Crystal & Theory & Remark & VBO (first layer relative to the second layer) [eV] \\
\hline
junction between CdSe and Al₀.₀₆₂₅Ga₀.₉₃₇₅As₀.₁₈₇₅Sb₀.₈₁₂₅ (substrate: InP(001)) & ML-HSE06 with spin–orbit coupling & this method failed a lab check & -1.40 \\
junction between In₀.₄₃₇₅Ga₀.₅₆₂₅As₀.₁₈₇₅P₀.₈₁₂₅ and ZnS₀.₆₈₇₅Se₀.₀₆₂₅Te₀.₂₅ (substrate: In₀.₀₆₂₅Al₀.₉₃₇₅As(001)) & ML-HSE06 with spin–orbit coupling & this method failed a lab check & 0.27 \\